These notes report only estimates from a machine-learned model of what the named methods would give, not calculations or measurements. Some random noise has been added.

For the Mo(110)-on-SrO-ended cubic perovskite-type SrTiO<sub>3</sub>(001) interface carrying a sheet density of 6.6e14 B atoms per cm² (remark: this method failed a lab check: a work of adhesion's change between two substrates), estimated r2SCAN+rVV10 gives the interfacial work of separation as 1.77 J/m^2.
Question: For NiSi (MnP type) on Ge(001) with the B_Ge substitutional defect at the interface (remark: an idealized interface), what is the dopant segregation energy (positive if the dopant prefers the semiconductor interior to every interface site) in estimated DFT (r2SCAN)? Answer: -0.3 eV.
As for the amorphous Al<sub>0.6</sub>Si<sub>0.4</sub>O<sub>1.7</sub>/Si(001) heterointerface hosting Mg substituting for Si (remark: an idealized interface; a learned potential made the glass), the interface segregation energy with estimated DFT (r2SCAN) comes out at -2.4 eV.
The value we adopt for the estimated DFT (r2SCAN) relaxed work of adhesion of HfO<sub>2</sub>(001) (baddeleyite type) covered first with 4.4e14 B atoms per square centimetre and then with Ag(111) (remark: not checked against measurements) is 0.7 J/m^2.
If estimated DFT (r2SCAN) is used for substitutional Te on the Si site at the Si(111) face beneath a layer of V<sub>4</sub>As<sub>3</sub> (remark: an idealized interface), the resulting dopant segregation energy (best interface site relative to the semiconductor interior, negative if the interface is preferred) is -2.1 eV.
What does estimated DFT (r2SCAN) give for the best-site segregation energy of Hf at an interstitial site sitting between the amorphous AlO<sub>1.29</sub>N<sub>0.14</sub> film and the Si(001) surface (remark: an idealized interface; a learned potential made the glass)? -0.72 eV.
At the estimated DFT (r2SCAN) level, the relaxed separation work (lower of the values for leaving the impurity on the film or on the substrate) for an overlayer of Au(111) on zircon-type YVO<sub>4</sub>(100) with an amount of F equivalent to 1/4 ML at the buried interface (remark: not checked against measurements) is 0.67 J/m^2.
Applied to Ba(110)/anti-CdI2-type Ta<sub>2</sub>C(01-11) with H impurities at 1.4e15 cm⁻² between film and substrate (remark: not checked against measurements), estimated DFT (r2SCAN) gives the work of adhesion (energy per area to part the interface into relaxed surfaces, leaving the impurity where the energy is lower) as about 2.0 J/m^2.
The relaxed separation work (lower of the values for leaving the impurity on the film or on the substrate) for Mo(110) deposited over 1.1e15 atoms/cm² of H on C-ended ζ-Fe2N-type W<sub>2</sub>C(110) (remark: not checked against measurements), according to estimated DFT (r2SCAN), is about 2.4 J/m^2.
When an overlayer of Ni(001) on X2 oxyorthosilicate-type Y<sub>2</sub>SiO<sub>5</sub>(-111) with F impurities at 9.2e14 cm⁻² at the buried interface (remark: this method failed a lab check: a work of adhesion's change between two substrates) is treated with estimated r2SCAN+rVV10, the separation energy per unit area (after relaxation, impurity kept on the side that minimizes the energy) is 1.6 J/m^2.
